Approximate values from a learned model (not simulated directly):

tetragonal NiTcZn₂ (I4/mmm, No. 139) by ML-DFT-r2SCAN → current spin polarization 14 %
VAu3Bi4 (P2/m) by ML-DFT-r2SCAN → C66 22.6 GPa
monoclinic As₂O₈SrZn₂ (P2₁/c, No. 14), substitutional Al impurity at the Zn site, growth conditions giving the lowest defect formation energy by ML-r2SCAN with HSE06 band edges (remark: further charges may be stable) → formation energy in the +1 charge state with the Fermi level at the valence band maximum -2.73 eV
rhombohedral Au₃Fe₂MoW₂ (R3m, No. 160) by ML-DFT-r2SCAN → slope of ln(magnetic moment) vs. ln(volume) 1.15